Surrogate-model predictions

## rutile germania in P4$_{2}$/mnm, ($\mathrm{V_{Ge}}$–$\mathrm{Sn_{Ge}}$) defect complex
ML-estimated HSE results
E$_{bind}$ (energy cost of separating the pair) for $\mathrm{Sn_{Ge}}^{0}$ + $\mathrm{V_{Ge}}^{0}$ + h⁺ → ($\mathrm{Sn_{Ge}}$–$\mathrm{V_{Ge}}$)$^{+1}$: 0.67 eV

## rhombohedral LaAlO3 in R-3c, Fe on Al's site next to Mg on Al's site
ML-HSE results
E$_{bind}$ (energy cost of separating the pair) for Fermi energy at mid-gap: 0.06 eV

## c-silicon, ($\mathrm{Te_{Si}}$–$\mathrm{Lu_{Si}}$) defect complex
surrogate HSE results
remark: shallow levels aren't counted
charge-state transition level (+1/0) under the CBM: 0.06 eV

## zinc-blende gallium(III) arsenide, ($\mathrm{Hf_{Ga}}$–$\mathrm{As_{Ga}}$) defect complex
ML-predicted HSE results
remark: shallow levels aren't counted
charge-state transition level (+2/+1) referenced to the VBM: 0.43 eV